crystal, symmetry, system, functional, remark, result
Nb5Cu2O2, C2/m, -, ML-r2SCAN+rVV10, -, unscreened plasma frequency 2.99 eV
(100) rock-salt ScO surface, -, -, ML-DFT (PBEsol), -, work function φ 2.33 eV
tetragonal K2Pd2Ge, I4/mmm, -, "ML-r2SCAN, quasi-harmonic to first order", -, average linear CTE at 300 K (r2SCAN) 26.2 ×10⁻⁶ K⁻¹
"rhombohedral MgAl2Se4(0001)/tetragonal copper indium diselenide (110) heterojunction, lattice match 2", -, -, ML-r2SCAN+rVV10 with HSE06 band edges, -, Ev(film) - Ev(substrate) -0.01 eV
orthorhombic Ra3CoF9, Pnma, -, ML-DFT (r2SCAN), -, me* 48 m_e
palladium(001) coating on yttrium phosphate (100), -, -, ML-r2SCAN+rVV10 with HSE06 band edges, -, n-type SBH 4.22 eV
orthorhombic Rb3Pr3Mo4W2O24, Imm2, -, ML-hybrid DFT (HSE06), -, high-frequency dielectric constant ε∞ 3.18
La2CuSbSe4F, Pnma, -, ML-DFT (r2SCAN), -, high-frequency dielectric constant ε∞ 10.8
orthorhombic Ca3ZrF10, Cmcm, Zr_{Ca}, ML-r2SCAN with HSE06 band edges, further charges may be stable, (-1/0) CTL above the VBM 7.73 eV
(2-10) triclinic NiCrO4 surface, P-1, from the bulk band edges, ML-hybrid DFT (HSE06), -, ionization potential 8.53 eV
(01-13) trigonal CaCo2F2 surface, P-3m1, -, ML-r2SCAN+rVV10, -, work function φ 3.13 eV
a-SiO2/a-HfO2 interface with Ge–Sc oxide interlayer (cation ratio 75:25), -, -, ML-DFT (r2SCAN), a learned potential made the glass; this method failed a lab check; the HfO2 is largely crystalline, change in threshold voltage -0.074 V
β-AlGaO3/β-In0.25Ga1.75O3 on β-AlIn0.5Ga0.5O3(010), -, -, an ML model of a dielectric-dependent hybrid + spin-orbit coupling, this method failed a lab check, Ev(first layer) - Ev(second layer) 0.04 eV
"interface of potassium niobate with silver niobate, (001) orientation, at the in-plane lattice constant of BiScO3", -, -, an ML model of a dielectric-dependent hybrid + spin-orbit coupling, this method failed a lab check, Ec(second layer) - Ec(first layer) -0.03 eV
a-Al2O3/Os3Ir interface, -, -, ML-DFT (r2SCAN), a learned potential made the glass; this method failed a lab check, effective workfunction Φ_eff 4.70 eV
"interface of AlAsSb (Sb fraction 0.125) with In0.25Ga0.75As0.375P0.625, (001) orientation, at the in-plane lattice constant of GaAs", -, -, ML-HSE06 + spin-orbit coupling, this method failed a lab check, Ec(second layer) - Ec(first layer) 0.06 eV